Ge7 Ni12 Sr2 in P-6 was studied in ML-HSE06, where its estimated band gap equals 0.00 eV. Within ML-HSE06, Ca1 Ni1 O6 Ti2 in C2/c is found to have an estimated band gap of 4.69 eV. Within ML-HSE06, As16 Eu6 Sr9 Zn2 in Pm is found to have an estimated band gap of 0.00 eV. Within ML-G0W0 with spin-orbit coupling, Ar2 Ba2 Hg1 Se7 in I-4m2 is found to have an estimated band gap of 2.03 eV. Ca3 Si5 Zn5 Zr4 in I4/mmm was studied in ML-HSE06, where its estimated band gap equals 0.00 eV. Within ML-HSE06, Ca1 In2 Mg2 Sb4 in Cm is found to have an estimated band gap of 0.39 eV. Within ML-HSE06, N3 O8 Ti7 in C2/m is found to have an estimated band gap of 0.04 eV. Within ML-HSE06, Ca1 F4 Ni1 in I4/mcm is found to have an estimated band gap of 5.87 eV. Within ML-HSE06, Ca2 Hf2 O12 Si3 in P212121 is found to have an estimated band gap of 6.82 eV. Within ML-HSE06, shandite Rh3Tl2S2 is found to have an estimated band gap of 0.00 eV. ZrH4 in P-43n was studied in ML-HSE06, where its estimated band gap equals 0.69 eV. Within ML-HSE06, Rb4 Sn1 Te4 in P-43n is found to have an estimated band gap of 2.29 eV. Al1 As3 K1 Na5 in P21/c was studied in ML-HSEsol, where its estimated band gap equals 1.35 eV. N3 Nb2 V1 in P63/mmc was studied in ML-HSE06, where its estimated band gap equals 0.00 eV. Within ML-HSE06, Hg1 O6 Pb1 Ti2 in R3 is found to have an estimated band gap of 2.92 eV. Br4 H13 N1 Si16 in P-1 was studied in ML-HSE06, where its estimated band gap equals 2.73 eV. Cd3Si2Ag6SnTe12 in C2/c was studied in ML-GW (G0W0 from HSE06), where its estimated band gap equals 1.06 eV. Within ML-HSE06, Be1 Cd1 S1 Se1 in Cc is found to have an estimated band gap of 3.09 eV. Within ML-HSE06, C7H9Br4NTi in Aea2 is found to have an estimated band gap of 3.33 eV. nickel molybdate in P2/c was studied in ML-HSE06, where its estimated band gap equals 3.27 eV. Co1 F6 Li1 Rb2 in Immm was studied in ML-HSE06, where its estimated band gap equals 4.02 eV. Rb6LaScSb4 in Ibam was studied in ML-HSE06, where its estimated band gap equals 1.63 eV. K3 N1 O3 P1 Rb1 in P213 was studied in ML-DD-r2SCANH with spin-orbit coupling, where its estimated band gap equals 5.64 eV. Within ML-HSE06, Hg2 Mg1 S4 Zn1 in I-42m is found to have an estimated band gap of 1.92 eV. Eu3 F10 Rb1 in Fm-3m was studied in ML-HSE06, where its estimated band gap equals 5.05 eV. In1 Ir1 O6 Sr1 in P-1 was studied in ML-HSE06, where its estimated band gap equals 1.32 eV. Within ML-HSE06, K2 Mo1 O6 Pu1 in Fm-3m is found to have an estimated band gap of 1.87 eV. Within ML-HSE06, Yb4In4Br21Cl3 in P63mc is found to have an estimated band gap of 2.05 eV. Sr2CaAg2Ge2 in R3m was studied in ML-HSE06, where its estimated band gap equals 0.00 eV. B2 In1 Li3 O6 in P21/c was studied in ML-HSE06, where its estimated band gap equals 5.48 eV. Within ML-HSE06, Br15 Cs4 K3 Mn1 U2 in R3m is found to have an estimated band gap of 2.76 eV. Within ML-DD-r2SCANH with spin-orbit coupling, Ac1 Cu1 N4 Th2 in Cmcm is found to have an estimated band gap of 1.54 eV.